Estimated by a model fitted to DFT

C (space group Fd-3m), vacancy of C next to interstitial Na by ML-HSE (remark: shallow levels aren't counted) → transition level below conduction band (0/-1) 2.86 eV